According to ML-r²SCAN+rVV10, Nb (110) deposited on Ca-terminated CaSnO3 (010) (remark: this method failed a lab check) has a work of separation of 1.50 J/m². According to ML-r²SCAN+rVV10, Pb (001) deposited on HfSiO4 (101) (remark: this method failed a lab check) has a work of separation of 0.63 J/m². According to ML-r²SCAN+rVV10, Pt (111) deposited on KCl (001) (remark: this method failed a lab check) has a work of separation of 0.50 J/m². According to ML-r²SCAN+rVV10, Ir (111) deposited on LaAlO3 (11−20) (remark: this method failed a lab check) has a work of separation of 1.36 J/m². According to ML-r²SCAN+rVV10, Sc (0001) deposited on Ta2C (01−11) (remark: this method failed a lab check) has a work of separation of 3.65 J/m². According to ML-r²SCAN+rVV10, CoAl (110) deposited on HfC (110) (remark: this method failed a lab check) has a work of separation of 4.07 J/m². According to ML-r²SCAN+rVV10, TiN (001) deposited on Ca-terminated CaZrO3 (010) (remark: this method failed a lab check) has a work of separation of 1.12 J/m². At the ML-r²SCAN+rVV10 level, Nb (110) deposited on BeO (11−20) (remark: this method failed a lab check) shows a work of separation of 1.13 J/m². At the ML-r²SCAN+rVV10 level, Rh (111) deposited on diamond-structured C (001) (remark: this method failed a lab check) shows a work of separation of 4.11 J/m². At the ML-r²SCAN+rVV10 level, Pb (111) deposited on LaInO3 (001) (remark: this method failed a lab check) shows a work of separation of 0.69 J/m². According to ML-r²SCAN+rVV10, In (101) deposited on OsO2 (101) (remark: this method failed a lab check) has a work of separation of 1.62 J/m². According to ML-r²SCAN+rVV10, Cu3Au (111) deposited on BeO (10−10) (remark: this method failed a lab check) has a work of separation of 0.65 J/m². At the ML-r²SCAN+rVV10 level, Sb(0001) on WO3(−101) (monoclinic tungsten trioxide structure) (remark: this method failed a lab check) shows a work of separation of 0.35 J/m². At the ML-r²SCAN+rVV10 level, Ir(001) on Al-ended Nb2AlC(0001) (211 MAX structure) (remark: this method failed a lab check) shows a work of separation of 5.58 J/m². At the ML-r²SCAN+rVV10 level, Na(110) on LaGaO3(120) (orthorhombic perovskite structure) (remark: this method failed a lab check) shows a work of separation of 0.94 J/m². At the ML-r²SCAN+rVV10 level, CuAu (101) deposited on Ti2N (101) (remark: this method failed a lab check) shows a work of separation of 2.89 J/m². According to ML-r²SCAN+rVV10, Re(0001) on Si-ended Ti3SiC2(0001) (312 MAX structure) (remark: this method failed a lab check) has a work of separation of 4.58 J/m². At the ML-r²SCAN+rVV10 level, Al3Sc (111) deposited on SrO (001) (remark: this method failed a lab check) shows a work of separation of 0.93 J/m². At the ML-r²SCAN+rVV10 level, Ag (001) deposited on BeO (10−10) (remark: this method failed a lab check) shows a work of separation of 0.56 J/m². According to ML-r²SCAN+rVV10, Ir (111) deposited on ZrN (110) (remark: this method failed a lab check) has a work of separation of 4.14 J/m². According to ML-r²SCAN+rVV10, La (001) deposited on PtSi (111) (remark: this method failed a lab check) has a work of separation of 3.21 J/m². At the ML-r²SCAN+rVV10 level, W(110) on Pb-ended PbTiO3(100) (tetragonal perovskite structure) (remark: this method failed a lab check) shows a work of separation of 1.28 J/m². At the ML-r²SCAN+rVV10 level, Ag(001) on LaPO4(001) (monazite structure) (remark: this method failed a lab check) shows a work of separation of 0.60 J/m². At the ML-r²SCAN+rVV10 level, Ru (0001) deposited on B2O3 (01−11) (remark: this method failed a lab check) shows a work of separation of 0.62 J/m². At the ML-r²SCAN+rVV10 level, Rh (111) deposited on HfC (110) (remark: this method failed a lab check) shows a work of separation of 5.07 J/m². At the ML-r²SCAN+rVV10 level, Ag(001) on Bi2O3(−101) (bismite structure) (remark: this method failed a lab check) shows a work of separation of 0.64 J/m². According to ML-r²SCAN+rVV10, Rh (111) deposited on C54-structured TiSi2 (010) (remark: this method failed a lab check) has a work of separation of 4.85 J/m². At the ML-r²SCAN+rVV10 level, Na (110) deposited on CaMoO4 (112) (remark: this method failed a lab check) shows a work of separation of 0.75 J/m². At the ML-r²SCAN+rVV10 level, Co (0001) deposited on SrF2 (111) (remark: this method failed a lab check) shows a work of separation of 0.50 J/m². At the ML-r²SCAN+rVV10 level, Fe (110) deposited on YVO4 (110) (remark: this method failed a lab check) shows a work of separation of 1.43 J/m². At the ML-r²SCAN+rVV10 level, Na (110) deposited on PtCoO2 (11−20) (remark: this method failed a lab check) shows a work of separation of 2.00 J/m². At the ML-r²SCAN+rVV10 level, Au (001) deposited on YSi (111) (remark: this method failed a lab check) shows a work of separation of 2.65 J/m².